These calculated values have been blurred a little, so none is exact

approximate HSE06 run on cubic Sc2O3 (Ia-3), Mg on Sc's site next to a vacancy of Sc (remark: Mg_Sc–v_Sc(+2) can rearrange into a lower defect; the host may rearrange around Mg_Sc–v_Sc(+2); Mg_Sc–v_Sc(+1) can rearrange into a lower defect; the host may rearrange around Mg_Sc–v_Sc(+1)) finished: (2+/1+) thermodynamic transition level below the conduction band edge = 5.11 eV
approximate HSE06 run on 2H-MoS2 (P63/mmc), Ti on Mo's site next to interstitial H finished: (0/1−) thermodynamic transition level below the conduction band edge = 1.48 eV
approximate HSE06 run on monoclinic zirconia (P21/c), (F_O + Ga_Zr) complex (remark: the host may rearrange around F_O–Ga_Zr(+2)) finished: (2+/1+) thermodynamic transition level below the conduction band edge = 4.37 eV
approximate HSE06 run on 2H-tungsten diselenide (P63/mmc), V_W defect finished: (1−/2−) thermodynamic transition level below the conduction band edge = 0.77 eV
approximate HSE06 run on silicon, (Bi_Si + Sb_Si) complex finished: (2+/1+) thermodynamic transition level below the conduction band edge = 0.17 eV
approximate HSE06 run on disilicon dinitride oxide (Cmc21), V_Si defect (remark: a lower state of v_Si(+1) may be missing; v_Si can rearrange into a lower defect) finished: (1+/0) thermodynamic transition level below the conduction band edge = 5.24 eV
approximate HSE06 run on wurtzite beryllium oxide, (B_Be + B_Be) complex finished: (1−/2−) thermodynamic transition level below the conduction band edge = 2.18 eV
approximate HSE06 run on α-quartz SiO2 (P3221), Zr on Si's site next to interstitial O finished: (1−/2−) thermodynamic transition level below the conduction band edge = 3.43 eV
approximate HSE06 run on gallium nitride, (C_N + In_Ga) complex finished: (3+/0) thermodynamic transition level below the conduction band edge = 2.63 eV
approximate HSE06 run on zinc-blende GaAs (F-43m), B on Ga's site next to a vacancy of Ga (remark: B_Ga–v_Ga can rearrange into a lower defect) finished: (1−/2−) thermodynamic transition level below the conduction band edge = 1.08 eV
approximate HSE06 run on 4H-silicon carbide, (P_Si + N_i) complex finished: (1+/0) thermodynamic transition level below the conduction band edge = 1.76 eV
approximate HSE06 run on aluminum nitride, (Sc_Al + H_i) complex finished: (1+/1−) thermodynamic transition level below the conduction band edge = 2.24 eV
approximate HSE06 run on zinc oxide, (Ag_Zn + Sn_Zn) complex finished: (2+/1+) thermodynamic transition level below the conduction band edge = 2.06 eV
approximate HSE06 run on gallium phosphide, (Mg_Ga + Mg_Ga) complex finished: (1−/2−) thermodynamic transition level below the conduction band edge = 2.18 eV
approximate HSE06 run on zinc-blende InP (F-43m), Si on In's site next to Sn on In's site (remark: at or just beyond a band edge in HSE06) finished: (2+/1+) thermodynamic transition level below the conduction band edge = 0.41 eV
approximate HSE06 run on alpha-quartz germanium dioxide (P3121), (Al_Ge + P_Ge) complex finished: (1+/0) thermodynamic transition level below the conduction band edge = 5.36 eV
approximate HSE06 run on sapphire (alumina), (La_Al + Y_Al) complex finished: (1+/0) thermodynamic transition level below the conduction band edge = 7.19 eV